Formula & Symmetry & Case & Method & Remark & Result \\
\hline
Mg2SnTe3Cl2 & Pnma & (101)-oriented surface & ML-r²SCAN & - & ionization potential 5.74 eV \\
YNiPb & P6_3mc & - & ML-r2SCAN, quasi-harmonic to first order & - & mean linear thermal expansion at 300 K by r2SCAN 14.0 10⁻⁶/K \\
TiIr3 & Pm-3m & neutral Ti vacancy (V(Ti)), Ti-rich & ML-r²SCAN & - & formation energy 5.63 eV \\
Hf2Zr2RhNi & Cmmm & (100)-oriented surface & ML-r²SCAN & - & work function 3.95 eV \\
Fm-3m PbS(111) on Fm-3m Na2S(111) & - & - & ML-r2SCAN+rVV10 with HSE06 band edges & - & valence offset (film less substrate) 1.72 eV \\
hexagonal MnAs(10-10) on an orthorhombic SrGa2Te4(010) substrate & - & - & ML-r2SCAN+rVV10 with HSE06 band edges & this method failed a lab check & electron barrier 0.39 eV \\
BiSbS3 & Pnma & - & ML-r²SCAN & - & electronic permittivity by r2SCAN 10.8 \\
Zn3B2Te6 & C2 & (130)-oriented surface & ML-r2SCAN+rVV10 & - & surface energy 0.45 J/m² \\
In0.5625Al0.4375As/In0.5Al0.3125Ga0.1875As on GaSb(001) & - & - & ML-HSE06 + SOC & this method failed a lab check & hole barrier from the first layer into the second -0.09 eV \\
CuAsS2 & Pna2_1 & neutral S vacancy (V(S)), S-rich & ML-r2SCAN+rVV10 & - & formation energy 1.46 eV \\
Sr2Y2O5 & C2/m & O vacancy, in the growth that favours it most & ML-r2SCAN with HSE06 band edges & further charges may be stable & formation energy with Fermi level in mid gap -0.88 eV \\
GaAs(100) with a Pd2Ga overlayer & - & - & ML-r2SCAN with HSE06 band edges & this method failed a lab check & electron barrier 0.77 eV \\
Ag2CdSiTe4 & I-4 & - & ML-r²SCAN & - & estimated band gap 1.02 eV \\
BaMn(PO4)2 & P1 & - & ML-HSE & - & electronic permittivity 3.57 \\
EuGa2Se4 & Cccm & - & ML-r2SCAN+rVV10 & - & estimated band gap 0.35 eV \\
crystalline Hf3ScN4 gate on a-ZrO2 & - & - & ML-r²SCAN & a learned potential made the glass & unrelaxed work of separation 2.92 J/m² \\
Bi3MgAlS7 & R-3 & (01-15)-oriented surface & ML-RPBE & - & adsorption energy of H by RPBE 0.26 eV \\
In0.15Te0.71Se0.14 glass & - & - & ML-r2SCAN with HSE06's shift & a learned potential made the glass; this method failed a lab check & estimated Tauc gap 0.66 eV \\
Ta0.43Y0.43Al0.14O1.93 glass & - & - & ML-r2SCAN+rVV10 & a learned potential made the glass & density 6.52 g/cm³ \\
AlGaSb2(110) with a Pd2Ge overlayer & - & - & ML-r2SCAN with HSE06 band edges & this method failed a lab check & electron barrier 0.44 eV \\
NaSrTeF & P4/nmm & - & ML-r2SCAN+rVV10 & - & hole mass 0.87 m_e \\
Ca3Ga2N4 & C2/c & substitutional C on the N site (C(N)) & ML-r2SCAN with HSE06 band edges & further charges may be stable & transition level above valence band (0/-1) 1.09 eV \\
Al3Rh gate on a-HfO2 & - & - & ML-r²SCAN & a learned potential made the glass; this method failed a lab check & effective work function 3.46 eV \\
Li3GeTe3 & P2_1/c & (010)-oriented surface, from the bulk band edges & ML-HSE & - & ionization potential 5.52 eV \\